Surrogate-model predictions

{"formula": "wurtzite AlN", "sg": "P63mc", "case": "one N atom in an interstitial position and the Na_Al substitutional defect side by side", "xc": "ML-HSE06", "binding energy (positive if they attract) (Na_Al(-1) + N_i(+1) → Na_Al–N_i(0)) [eV]": 2.19}
{"formula": "bixbyite Y2O3", "case": "O_i interstitial beside substitutional titanium on the yttrium sublattice", "xc": "ML-predicted HSE06", "pair binding energy (Ti_Y(+1) + O_i(+1) → Ti_Y–O_i(+2)) [eV]": 0.22}
{"formula": "diamond cubic Si", "case": "first-neighbour pair formed by a single Cr interstitial and a single Pt atom replacing Si", "xc": "ML-estimated HSE06", "binding energy associated with Pt_Si(-1) + Cr_i(+1) → Pt_Si–Cr_i(0) [eV]": 1.33}
{"formula": "wurtzite GaN", "sg": "P63mc", "case": "Cu_i-Mn_i pair", "xc": "estimated HSE06", "defect-pair binding energy for Cu_i(+2) + Mn_i(+2) → Cu_i–Mn_i(+4) [eV]": -0.99}
{"formula": "monoclinic ZrO₂", "case": "defect pair of Al incorporated on the Zr sublattice and an interstitial vanadium atom", "xc": "surrogate HSE06", "binding energy Eb for (Al_{Zr}-vanadiumᵢ) (q = -2) from Al_{Zr} (q = -1) + vanadiumᵢ (q = -1) (positive = bound) [eV]": 0.36}
{"formula": "HfZrO4", "sg": "Pc", "case": "nearest-neighbor pair of an In_Zr substitution and B at a Zr site, an ordered alloy", "xc": "ML-HSE06", "equilibrium binding energy at mid-gap [eV]": 0.15}
{"formula": "3C-SiC", "sg": "F-43m", "case": "B_Si-Pt_Si complex", "xc": "ML-HSE06", "binding energy in the neutral charge state [eV]": 0.69}
{"formula": "baddeleyite-type HfO2", "case": "complex of Ni occupying one Hf site and Ag at a site normally held by Hf at nearest-neighbour separation", "xc": "ML-HSE06", "binding energy associated with Ag_Hf(0) + Ni_Hf(0) → Ag_Hf–Ni_Hf(0) [eV]": 0.85}